Rough figures, taken from calculations and perturbed at random

monoclinic HfO2, nearest-neighbor pair of an O_i interstitial and an O interstitial by approximate HSE06 (remark: O_i–O_i(0) is lower with its parts further apart) → +1/0 thermodynamic level (from VBM) 1.36 eV